To the reader: each result here is what a machine-learned model estimates the named functional would give, not a calculation or measurement. Some random noise has been added.

The value we adopt for the surrogate HSE pair binding energy for neutral pair from neutral constituents (positive means attraction) of the W_i–Si_O complex in C-type scandia is 4.2 eV.
Surrogate r²SCAN+rVV10 predicts the work of separation for the Tl(0001)/ZrC(001) (rock salt structure) boundary decorated with 0.75 ML of O (remark: this method has passed no lab check, and failed one on pairs that react) to be 0.74 J m-2.
[surrogate r²SCAN] The interface segregation energy (lowest-energy interface site minus semiconductor bulk site) for the S_i defect at the buried interface of Zr3Si2-covered Ge(110) (remark: an idealized interface) is -1.75 eV.
For the E_b (energy released on pairing) for neutral pair from neutral constituents for La on Si's site next to interstitial Li in diamond cubic Si (Fd-3m), the surrogate HSE value is 1.8 eV.
Surrogate r²SCAN puts the segregation energy (energy change on moving the dopant from inside the semiconductor to its most stable interface site) for the C interstitial at the plane of contact between Ti2AlN and Si(100) (remark: an idealized interface) at -2.88 eV.
Entry for the Li_i defect at the a-Sc0.6La0.4O1.5/Si(100) interface (remark: an idealized interface; a learned potential made the glass): surrogate r²SCAN interface segregation energy = about -2.1 eV.
The value we adopt for the surrogate HSE E_bind (positive means attraction) for neutral pair from neutral constituents of Fe on Si's site next to Ti on Si's site in diamond cubic Si (Fd-3m) is 1.4 eV.
As for interstitial Na next to interstitial Zn in monoclinic ZrO2 (P21/c), the binding energy of the complex (neutral pair from neutral constituents, isolated defects minus complex) with surrogate HSE comes out at 1.0 eV.
Result for interstitial Ag next to interstitial O in diamond cubic Si (Fd-3m), surrogate HSE level, binding energy (positive if they attract) (between neutral defects): 0.34 eV.
In the case of Ag(001) in contact with SrMoO3(110) (cubic perovskite structure) across an interface containing H at an areal density of 3.8 nm^-2 (remark: not checked against measurements), the relaxed film-substrate work of separation from surrogate r²SCAN is 0.40 J m-2.
Going by surrogate HSE, the incremental binding energy (separate cluster and interstitial minus the combined complex, all neutral) for the Ru_i defect bound to the ZnV complex in Ge (germanium) should be 3.51 eV.
System: TaN(110) (rock salt structure) coated with CuAu(101), with N at a coverage of 0.92 ML at the boundary (remark: not checked against measurements); functional: surrogate r²SCAN; work of separation: about 0.3 J m-2.
What does surrogate r²SCAN give for the interface segregation energy (referenced to the dopant inside the semiconductor, negative if the best interface site attracts it) of the vanadium interstitial at the junction of PtGe2 and Ge(100) (remark: an idealized interface)? -3.1 eV.
The value we adopt for the surrogate HSE complex binding energy (neutral defects, positive = bound) of the nickel–oxygen complex (Niᵢ–Oᵢ) in zinc-blende SiGe (ordered arrangement of the alloy atoms) is 1.03 eV.
Turning to a vacancy–Ru defect pair (V(Ge)–Ru(i)) in diamond-cubic germanium, the surrogate HSE pairing energy (neutral pair from neutral constituents, positive means attraction) amounts to 3.0 eV.
